Surrogate-model predictions

| Compound | Symmetry | Case | Method | Remark | Result |
|---|---|---|---|---|---|
| beta-gallium oxide | #12 | nearest-neighbor Fᵢ–In_Ga pair | surrogate HSE | shallow levels aren't counted | transition level above valence band (+1/0) 0.48 eV |
| 4H-silicon carbide | #186 | nearest-neighbor Liᵢ–C_Si pair | ML-estimated HSE | shallow levels aren't counted | transition level above valence band (+1/-1) 2.7 eV |
| antiferrodistortive strontium titanate | - | nearest-neighbor O_Sr–As_O pair | ML-HSE | shallow levels aren't counted | transition level above valence band (+7/+5) 1.03 eV |
| cubic diamond (carbon) | - | nearest-neighbor Ru_C–Al_C pair | surrogate HSE | shallow levels aren't counted | transition level above valence band (+1/0) 3.45 eV |
| hexagonal gallium nitride | - | nearest-neighbor Gaᵢ–P_Ga pair | ML-HSE | shallow levels aren't counted | transition level above valence band (+5/+3) 0.68 eV |
| wurtzite zinc oxide | #186 | nearest-neighbor I_O–Cu_Zn pair | ML-HSE | shallow levels aren't counted | transition level above valence band (+1/0) 2.07 eV |
| c-silicon | - | nearest-neighbor Feᵢ–Clᵢ pair | ML-estimated HSE | shallow levels aren't counted | transition level above valence band (+2/+1) 0.14 eV |
| bixbyite indium oxide | #206 | nearest-neighbor V_O–Ta_In pair | estimated HSE | shallow levels aren't counted | transition level above valence band (+4/+2) 2.09 eV |